These calculated values have been blurred a little, so none is exact.

Here the free energy change per solute atom on segregation from the bulk to grain boundaries for B in Ni at 500 K is given by approximate r²SCAN as -1.6 eV.
Property: work per unit area to separate the interface without relaxation; system: a crystalline VW/amorphous Al2O3 stack, with 4.5 O/nm² at the interface (remark: a learned potential made the glass); approximate r²SCAN value: about 2.49 J m-2.
Estimated pair binding energy for neutral pair from neutral constituents (positive if bound) for an As-on-N substitution complexed with a Ca-on-Ga substitution in wurtzite gallium mononitride (P63mc) (remark: As_N–Ca_Ga can rearrange into a lower defect) (approximate HSE06): about 0.12 eV.
For MgCl2 on WSi2N4 (remark: this method failed a lab check: barrier for holes), the VBO (bottom layer relative to the top layer) at the approximate r2SCAN+rVV10 with HSE06 band edges level of theory is 3.58 eV.
Going by approximate HSE06, the pair binding energy for Fermi energy at the conduction band edge (positive if bound) for a B-on-Si substitution complexed with interstitial H in zinc-blende carborundum should be 1.5 eV.
Method: approximate r²SCAN; property: E_seg at the most stable site; structure: platinum in hexagonal close-packed cobalt at 800 K; value: about -0.49 eV.
In the case of Zr migration by the vacancy mechanism in Rh (Fm-3m, fcc, on Rh's site, paired with a vacancy of Rh), the E_m (3D) from approximate r²SCAN is about 1.81 eV.
Property: metastable trap level E_t − E_v (−1/0); system: Si on Hf's site next to Ta on Hf's site in HfO2 (Pca21); approximate HSE06 value: 4.9 eV.
Q: What is the approximate r²SCAN relative energy of the most stable configuration found at 4.37 Å separation (q = +2, closest pair set to zero) for a S-on-N substitution complexed with a S-on-N substitution in wurtzite aluminium nitride? A: -0.41 eV.
[approximate HSE06] The trap level E_t − E_v (0/+1) for a Be-on-Al substitution complexed with a Ti-on-Al substitution in wurtzite aluminium nitride is about 0.5 eV.
If approximate r²SCAN is used for the Ge/Si(110) heterostructure with an interfacial Ge or Si atom replaced by Ga (incorporated dose: 1.59x10^14 at/cm2), the resulting segregation energy from bulk Ge is 0.01 eV.
According to approximate HSE06, the substitutional impurity energy on the aluminum site in the bulk region of AlN, referenced to the principal interface site for Si replacing Al or Ga at the interface of AlN grown on GaN(0001) (incorporated dose: 2.85x10^14 at/cm2) equals 0.44 eV.
The table lists the approximate r2SCAN (VASP, on a learned potential's structure, coarse mesh) GB segregation energy E_seg per defect for the Ir Σ5(210) GB with P inserted into cavity 1 as about -2.54 eV.
